Output of a DFT surrogate for possibly hypothetical materials (not calculations).

## Sr3AlAs3 (Pnma)
ML-HSE06 with spin-orbit coupling where it matters, averaged at 300 K, over all directions results
average hole effective mass (HSE06): 0.70 mₑ